# Surrogate-model predictions for known or invented materials (not simulated directly)

ML-DFT (r2SCAN) run on monoclinic Pd2VSb8 (C2/m) finished: ΔEf = -0.16 eV per atom
ML-DFT (r2SCAN) run on largely disordered CaRu on amorphous ZrO2 with 2 O/nm² between them (remark: a learned potential made the glass; this method failed a lab check) finished: effective metal work function = 3.48 eV
ML-r2SCAN+rVV10 run on ZnGa2O2 (P21/c) finished: estimated bandgap energy = 0.00 eV
ML-DFT (r2SCAN) run on orthorhombic CdPtEu (Pnma) finished: shear modulus of elasticity = 27.4 GPa
ML-r2SCAN+rVV10 with HSE06 band edges run on vacancy-ordered double perovskite Cs2ZrCl6 (100)/tetragonal PrSF (001) (remark: 4f levels left out) finished: band offset VBM(Cs2ZrCl6) − VBM(PrSF) = -0.78 eV
ML-DFT (r2SCAN) run on a-Si22.7Bi8.2Al4.6O64.5 (remark: a learned potential made the glass) finished: low-frequency dielectric constant = 7.11
ML-r2SCAN+rVV10 run on Si0.97Ge0.03OxNy glass (N/(N+O) = 0.83) (remark: a learned potential made the glass) finished: mass density = 3.02 g/cc
ML-DFT (r2SCAN) run on orthorhombic AuFe8Si8 (Immm), (105)-oriented surface finished: ΔE_O* (r2SCAN) = -0.60 eV
ML-r2SCAN+rVV10 run on Hf0.49La0.44Ta0.07O1.815 glass (remark: a learned potential made the glass) finished: Young's modulus = 106 GPa
an ML model of the study of adsorption in HSE06 (starting from r2SCAN's structures) run on MgBaIr (Imma), (101) surface finished: DFT-HSE06 adsorption energy of atomic hydrogen = -0.88 eV
ML-r2SCAN+rVV10 run on amorphous Sb80B20 oxynitride with 50% N (remark: a learned potential made the glass) finished: ΔEf = -0.96 eV per atom
ML-DFT (r2SCAN) run on cubic Zn3ScLa2 (Pn-3) finished: ΔEf = -0.28 eV per atom
ML-hybrid DFT (HSE06) run on MgZrF6 (R-3) finished: estimated bandgap energy = 9.22 eV
ML-HSE06 with spin–orbit coupling run on ZnSe/GaP0.375As0.625 interface grown on GaAs(001) (remark: this method failed a lab check) finished: band offset CBM(GaAs0.625P0.375) − CBM(ZnSe) = 0.10 eV
ML-DFT (r2SCAN) run on AgTa2F11 (Ibam) finished: hole eff. mass = 22.7 m_e
ML-DD-RSH-CAM run on Na4UO5 (I4/m), interstitial H (remark: further charges may be stable) finished: (+1/0) thermodynamic transition level above the valence band edge = 3.21 eV
ML-r2SCAN with hybrid band edges run on a-Al0.9Hf0.1O1.55/InGaSb2 (remark: a learned potential made the glass; this method failed a lab check) finished: band offset CBM(Al0.9Hf0.1O1.55) − CBM(InGaSb2) = 3.15 eV
ML-DFT (r2SCAN) run on cubic UCeRb2O6 (Fm-3m), (311)-oriented surface finished: valence band maximum below the vacuum level = 4.70 eV
an ML model of a dielectric-dependent hybrid with spin–orbit coupling run on KNb0.5Sb0.5O3/LaAl0.25Lu0.75O3 on PbZr0.5Ti0.5O3(001) (remark: this method failed a lab check) finished: band offset CBM(LaAl0.25Lu0.75O3) − CBM(KNb0.5Sb0.5O3) = 2.78 eV
ML-DFT (r2SCAN) run on trigonal SrCu6Si5Pt2 (P-3m1), (0001)-oriented surface finished: vacuum work function = 2.48 eV
ML-HSE06 with spin–orbit coupling run on Ga0.5In0.5Sb/Hg0.3125Cd0.6875S0.625Se0.375 interface grown on GaSb(001) (remark: this method failed a lab check) finished: band offset CBM(Hg0.3125Cd0.6875S0.625Se0.375) − CBM(In0.5Ga0.5Sb) = -0.70 eV
ML-G0W0 with spin-orbit coupling run on triclinic Zn2MgLi2K2Se4S (P1) finished: estimated bandgap energy = 4.02 eV
ML-DFT (r2SCAN) run on monoclinic BiCu2YCa6Sr5O16 (P2_1/m) finished: shear modulus of elasticity = 59 GPa
ML-DFT (r2SCAN) run on Si0.38La0.24Ba0.2Lu0.18O1.59 glass (remark: a learned potential made the glass) finished: low-frequency dielectric constant = 12.9
ML-DFT (r2SCAN) run on orthorhombic Al2ZnBaS5 (Pna2_1), neutral sulfur-site vacancy, in the sulfur-rich limit finished: E_f = 3.29 eV
ML-DFT (r2SCAN) run on orthorhombic CuHo2As8O16 (Pbam) (remark: 4f levels left out) finished: estimated bandgap energy = 1.48 eV
ML-DFT (r2SCAN) run on a-HfO2 with a crystalline HfTl overlayer (remark: a learned potential made the glass; this method failed a lab check) finished: effective metal work function = 3.59 eV
ML-HSE06, on the structure from r2SCAN+rVV10 run on monoclinic Bi2LaRb3S6 (C2/m) finished: optical dielectric constant ε∞ calculated with HSE06 = 5.86
ML-r2SCAN+rVV10 run on KNaY2Se2S2 (P1), (101) surface finished: surface energy = 0.62 J/m2
ML-DFT (r2SCAN) run on a-ZrO2 with a HfPb overlayer, with 4.5 O/nm² at the interface (remark: a learned potential made the glass; this method failed a lab check) finished: effective metal work function = 3.67 eV
ML-r2SCAN with HSE06 band edges run on cubic ZnHgCs2F6 (Fm-3m), zinc-site vacancy, in the growth limit that most favours this defect (remark: further charges may be stable) finished: E_form (EF at midgap) = 1.01 eV
ML-DFT (r2SCAN) run on monoclinic In3Sc7 (P2_1/m) finished: bulk modulus = 66 GPa